Machine-learning estimates, not calculations

V(110) with a Pd4Se(100) overlayer by ML-r²SCAN+rVV10 -> work of separation per unit area 4.92 J m⁻²
CoAl(110) on Ti-ended Ti3SiC2(0001) (312 MAX structure) by ML-r²SCAN+rVV10 (remark: this method has passed no lab check, and failed one on pairs that react) -> interface separation energy 4.67 J m⁻²
cubic C(100) with a LiZnN(100) overlayer by ML-r²SCAN+rVV10 -> work of separation per unit area 1.38 J m⁻²
MgO(100) with a LiGa(111) overlayer by ML-r²SCAN+rVV10 (remark: this method failed a lab check: work of separation) -> work of separation per unit area 0.7 J m⁻²
PbSe(100) with a Nb2C(201) overlayer by ML-r²SCAN+rVV10 (remark: this method failed a lab check: work of separation) -> work of separation per unit area 2.34 J m⁻²
KF(100) with an YScO3(100) overlayer by ML-r²SCAN+rVV10 -> work of separation per unit area 0.7 J m⁻²
Ti3Al(0001) with a PdGa(111) overlayer by ML-r²SCAN+rVV10 -> work of separation per unit area 3.57 J m⁻²
HfS2(0001) with a Sr2NI(10-11) overlayer by ML-r²SCAN+rVV10 -> work of separation per unit area 0.26 J m⁻²
Pm-3m FeNi3(100) on P42/mnm RuIn3(101) by ML-r²SCAN+rVV10 (remark: this method failed a lab check: work of separation) -> work of separation per unit area 3.01 J m⁻²
Im-3m Ta(111) on F-43m InP(111)A by ML-r²SCAN+rVV10 (remark: this method failed a lab check: work of separation) -> work of separation per unit area 3.26 J m⁻²
Hf3AlN(001) with a Bi4Se3(0001) overlayer by ML-r²SCAN+rVV10 -> work of separation per unit area 2.35 J m⁻²
SrTiO3(100) with a La2O2S(01-11) overlayer by ML-r²SCAN+rVV10 -> work of separation per unit area 1.45 J m⁻²
Yb(111) with a Rh(100) overlayer by ML-r²SCAN+rVV10 -> work of separation per unit area 3.74 J m⁻²
RbTmS2(10-14) with a Fe3Al(110) overlayer by ML-r²SCAN+rVV10 (remark: this method failed a lab check: work of separation) -> work of separation per unit area 1.42 J m⁻²
I4/mmm Ba4Sb2O(001) on P4/nmm LaOCl(001) by ML-r²SCAN+rVV10 -> work of separation per unit area 0.26 J m⁻²
NbRh3(110) with a BaMoO3(110) overlayer by ML-r²SCAN+rVV10 -> work of separation per unit area 2.66 J m⁻²